Estimates, from a fitted model

# ML-estimated elastic constant C44 [GPa]; ML-estimated enthalpy of formation [eV/atom]; ML-estimated Debye temperature [K]; ML-estimated modulus of compression [GPa]; ML-estimated melting point [K]
CsCuI3 = 6.0 -0.89 110 13.1 706
TaGa$_2$ = 63 -0.21 330 130 1503
Hg$_{0.6}$Y$_{0.4}$ = 37.1 -0.57 200 74 1411
HoTiV (No. 229) = 26.6 0.02 230 72 1416
Fe$_{0.07}$Ni$_{0.93}$ = 130 -0.04 460 192 1647
HfO (hafnium monoxide) = 139 -2.80 420 226 2887
Mg$_{0.95}$Mn$_{0.05}$O$_2$H$_{0.24}$ = 45.7 -2.01 590 85 1217
Fm-3m Fe0.64Ni0.36 = 100 -0.01 370 122 1494
LiAgO = 22.1 -1.09 270 61 1053
Li$_3$AgMo$_2$O$_8$ = 23.8 -1.97 330 64 1028
NaLiNbCl$_7$ = 9.0 -1.69 210 14.2 604
Li$_6$CdBr$_8$ (No. 225) = 15.0 -1.67 210 22.7 761
Nb$_{0.66}$Mo$_{0.34}$ (No. 229) = 40.4 -0.10 330 205 2519
K$_5$Al$_2$H$_{11}$ = 13.2 -0.30 380 22.1 808
Al$_{0.21}$Sc$_{0.79}$N = 172 -2.00 850 212 2709
VAu = 94 -0.07 280 177 1684
SrPt$_4$P$_{12}$ = 59 -0.66 370 147 1528
Mn$_3$AlFe$_6$Ge$_2$ = 121 -0.16 450 167 1499
CaZn5P4 = 39.4 -0.59 370 72 1508
P63/mmc RuRh3 = 172 0.00 490 277 2088
Cd$_2$AgBr$_5$ = 9.4 -0.93 140 24.9 722
Ag$_{0.9}$Au$_{0.1}$ = 48.5 -0.02 220 110 1199
Sr$_4$Sb$_2$O = 26.9 -1.72 240 45.8 1687
Al$_{0.465}$Ga$_{0.465}$B$_2$ = 41.8 -0.05 690 165 1382